# Neural-network predictions for real and hypothetical materials (not calculations)

formula  symmetry  case  functional  remark  result
rhombohedral CdGaSbSe  R3m  substitutional Ge on the Sb site (Ge_Sb)  ML-DD-RSH-CAM  further charges may be stable  acceptor ionization energy (0/-1) 0.04 eV
glassy Al–Zr–P–O (17.6 at.% Al, 11.6 at.% Zr, 6 at.% P and 64.7 at.% O)  -  -  ML-r²SCAN  a learned potential made the glass  static k value 11.2
orthorhombic ordered Ga0.5Al0.5As0.5P0.5  I2_12_12_1  -  ML-r²SCAN  -  formation energy per atom -0.57 eV atom⁻¹
hexagonal RbMg3Cd4P13  P6_3/mmc  -  ML-HSE06  -  estimated VBM–CBM gap 1.75 eV
orthorhombic BaLa2YSi4Au4  Imma  -  ML-r²SCAN  -  ħω_p 2.46 eV
rhombohedral lutetium oxyfluoride  R-3m  -  ML-HSE06  -  optical dielectric constant 3.15
Mg (0001)–ZrO2-terminated cubic perovskite-structured BaZrO3 (001) interface  -  -  ML-r²SCAN+rVV10  this method failed a lab check  W_sep 0.81 J/m2
monoclinic Pd2AuF8  C2/m  -  ML-HSE06  -  optical dielectric constant 4.53
rhombohedral HgMnTe3O12  R-3  -  ML-r²SCAN+U  -  bulk elastic modulus 83 GPa
Re3Pt–Al2O3 interface  -  -  ML-r²SCAN  a learned potential made the glass; this method failed a lab check  metal gate effective work function 4.61 eV
hexagonal Y5Sc  P-62m  Y and Sc on each other's sites, charge: 0  ML-r²SCAN  -  formation energy of a close antisite pair 0.21 eV
CaAgSi  P-6m2  -  ML-r²SCAN  -  bulk elastic modulus 61 GPa
tetragonal CuMg2GaSe4  I-42m  substitutional N on the Se site (N_Se)  ML-r²SCAN with HSE06 band edges  further charges may be stable  acceptor ionization energy (0/-1) 0.70 eV
glassy Zr–Ti–Ta–O (17.2 at.% Zr, 13.9 at.% Ti, 2 at.% Ta and 67 at.% O)  -  -  ML-r²SCAN  a learned potential made the glass  static k value 25.8
cubic CsPbF3 (100) deposited on cubic BaSnO3 (100), fit 2  -  -  ML-r²SCAN+rVV10  this method failed a lab check  W_sep 1.44 J/m2
glassy InGeTeSe (atomic ratio In:Ge:Te:Se = 3:5:25:67)  -  -  ML-r²SCAN  a learned potential made the glass  static k value 16.5
ZnTiO3  R3c  -  ML-r²SCAN  -  optical dielectric constant 5.57
trigonal Li3LaBi2  P-3m1  Li self-interstitial (Li_i)  ML-r²SCAN+rVV10 with HSE06 band edges  further charges may be stable  donor level (+1/0) above Ev 0.19 eV
monoclinic Cs2MgP2S6  C2/c  -  ML-r²SCAN and r²SCAN+rVV10  -  optical dielectric constant 3.96
β-(Al0.25Ga0.75)2O3–β-(Al0.625Ga0.375)2O3 heterointerface on a (001) β-Ga2O3 substrate  -  -  an ML model of a dielectric-dependent hybrid + spin-orbit coupling  this method failed a lab check  CBM of β-Al1.25Ga0.75O3 relative to β-Al0.5Ga1.5O3 0.72 eV
tetragonal Ca30CuVO32  P4/mmm  -  ML-r²SCAN+U  -  electron effective mass m* 6.2 mₑ
triclinic ordered Lu3Al0.5Ga0.5O6  P1  -  ML-r²SCAN and r²SCAN+rVV10  -  ε(0) 12.0
tetragonal Gd3Y4ZnCoIr2  P4/mmm  -  ML-r²SCAN  -  ħω_p 2.85 eV
monoclinic Pb6Te5  C2/m  (131) slab  ML-r²SCAN+rVV10  -  work function Φ 3.86 eV
single-layer MoS2 channel with a Mg0.8Hf0.2O1.2 dielectric  -  -  ML-r²SCAN with hybrid band edges  a learned potential made the glass; this method failed a lab check  CBO (Mg0.8Hf0.2O1.2 minus MoS2) 3.06 eV
triclinic KSbB2O6  P-1  -  ML-r²SCAN  -  hole effective mass mp* 7.6 mₑ
rhombohedral Mo3Te3Se  R-3  neutral Se vacancy (V_Se), Se-rich conditions  ML-r²SCAN+rVV10  -  E_form 3.16 eV
largely disordered LaW–HfO2 interface  -  -  ML-r²SCAN  a learned potential made the glass  unrelaxed W_sep 3.49 J/m2
Ti (0001)–S-terminated 211 MAX-structured Ti2SC (0001) interface  -  -  ML-r²SCAN+rVV10  this method failed a lab check  W_sep 4.04 J/m2
trigonal AcBiOF4  P3m1  -  ML-r²SCAN  -  hole effective mass mp* 4.4 mₑ
tetragonal BiScO4  I4_1md  -  ML-evGW0  -  estimated VBM–CBM gap 1.91 eV
Sr3In2N4  C2/c  -  ML-r²SCAN  -  electron effective mass m* 0.193 mₑ